# ML estimates for possibly hypothetical materials (not first-principles results)

## Ni2CuTi3P6O24 (space group R3, #146)
ML-r2SCAN+U results
bulk over shear modulus: 2.40

## Pt16Ga4VNb (space group C2/m, #12)
ML-r2SCAN meta-GGA results
bulk over shear modulus: 2.90